Predictions of a model fitted to DFT for possibly hypothetical materials.

monoclinic Zn<sub>2</sub>Ca<sub>2</sub>Sr<sub>7</sub>Ba<sub>7</sub> (#6) / ML-r2SCAN / imaginary part of the interband dielectric function at 1 eV 26.9